GaLiTe2 (I-42d), (111)-oriented surface by an ML model of the study of adsorption in HSE06+D4 (starting from r2SCAN+rVV10's structures) → CO adsorption energy (HSE06+D4) -0.42 eV
Nb3As (Pm-3n), (100)-oriented surface by an ML model of the study of adsorption in HSE06+D4 (starting from r2SCAN+rVV10's structures) → O* adsorption energy ΔE_ads (hybrid DFT, HSE06+D4) -2.49 eV
Hf4CoS2 (Cmcm), (130) surface by ML-RPBE → DFT (RPBE) adsorption energy for H* -0.97 eV
Pb4Ho3ScO14 (R-3m), (11-23) surface by ML-RPBE → DFT (RPBE) adsorption energy for H* -1.79 eV